Surrogate-model predictions

hexagonal NiAs(101̄0) on a cubic Li(100) substrate by ML-r²SCAN+rVV10 → work of separation 2.31 J/m²
rhombohedral KErS₂(0001) on a trigonal CaI₂(0001) substrate by ML-r²SCAN+rVV10 → work of separation 0.18 J/m²